# Neural-network predictions

ML-r²SCAN run on CaAs2Se4 (space group Pc, monoclinic) finished: CBM effective mass = 0.44 m0
ML-G0W0 with spin-orbit coupling run on Zn2Sn2SbAs3 (space group P1, triclinic) finished: predicted electronic band gap = 0.46 eV
ML-r²SCAN run on TaTi12Mn3Nb4Al6 (space group P4/mmm, tetragonal) finished: shear modulus of elasticity = 63 GPa
ML-r²SCAN run on SrZrBeGe2Pt(010) surface (space group Pmm2, orthorhombic) finished: E_vac − E_F = 2.04 eV